Rough figures, taken from calculations and perturbed at random

| crystal | case | method | remark | result |
|---|---|---|---|---|
| rhombohedral LaAlO3 | N_O-Sr_La pair | approximate HSE06 | the host may rearrange around N_O–Sr_La(+1) | transition level below conduction band (+2/+1) 3.92 eV |
| monoclinic HfO2 | single Si atom replacing Hf and Nb substituting for Hf on neighbouring sites | approximate HSE06 | - | transition level below conduction band (+1/0) 1.86 eV |